Estimates for ideal, clean interfaces

formula; method; work of separation [J/m²]
ZrGe2 (010) deposited on CoSn2 (110); ML-estimated r2SCAN+rVV10; 2.12
Ge2Sb2Te5 (0001) deposited on BaCu2Se2 (100); ML-estimated r2SCAN+rVV10; 0.57